{"formula": "AlGaSb2(001) covered by Zn", "xc": "ML-r2SCAN", "specific interfacial energy [J m⁻²]": 0.57}
{"formula": "Nb2Se on 3C-SiC(110)", "xc": "ML-r2SCAN", "specific interfacial energy [J m⁻²]": 1.89}
{"formula": "GaN(10-10) covered by LaSi2", "xc": "ML-r2SCAN", "specific interfacial energy [J m⁻²]": 0.53}
{"formula": "AlSb(001) covered by Fe3Si", "xc": "ML-r2SCAN", "specific interfacial energy [J m⁻²]": 2.09}
{"formula": "c-BN(001) covered by CuTe", "xc": "ML-r2SCAN", "specific interfacial energy [J m⁻²]": 4.62}
{"formula": "β-Ga2O3(001) covered by Ca", "xc": "ML-r2SCAN", "specific interfacial energy [J m⁻²]": -5.75}
{"formula": "AlGaAs2(001) covered by WIr", "xc": "ML-r2SCAN", "specific interfacial energy [J m⁻²]": 1.30}
{"formula": "β-Ga2O3(-201) covered by PdGe", "xc": "ML-r2SCAN", "specific interfacial energy [J m⁻²]": 1.44}
{"formula": "β-Ga2O3(-201) covered by Sc5Si3", "xc": "ML-r2SCAN", "specific interfacial energy [J m⁻²]": -4.38}
{"formula": "Ge(100) covered by Ni3Sn4", "xc": "ML-r2SCAN", "specific interfacial energy [J m⁻²]": 0.81}
{"formula": "GaAs(110) covered by TaTe2", "xc": "ML-r2SCAN", "specific interfacial energy [J m⁻²]": 0.80}
{"formula": "CdSe(10-10) covered by Rh2Sb", "xc": "ML-r2SCAN", "specific interfacial energy [J m⁻²]": 0.73}
{"formula": "Si(110) covered by Mg2Er, with Ir segregated at the interface", "xc": "ML-r2SCAN", "specific interfacial energy [J m⁻²]": -0.59}
{"formula": "GaN(0001) covered by PtGe", "xc": "ML-r2SCAN", "specific interfacial energy [J m⁻²]": 1.34}
{"formula": "InGaAs2(110) covered by NbPt2", "xc": "ML-r2SCAN", "specific interfacial energy [J m⁻²]": 0.95}
{"formula": "4H-SiC(000-1) covered by Hf2Pd", "xc": "ML-r2SCAN", "specific interfacial energy [J m⁻²]": 1.21}